Machine-learning estimates for possibly hypothetical materials:

Compound; Symmetry; Functional; Remark; Result
MgTe(10-10) [P63mc] on BiS2(10-1) [C2/m]; -; ML-r2SCAN+rVV10; this method failed a lab check; work of separation 0.64 J/m2
LuTiGe; P4/nmm; ML-r2SCAN, quasi-harmonic to first order; -; average linear CTE at 300 K (r2SCAN) 9.5 ×10⁻⁶ K⁻¹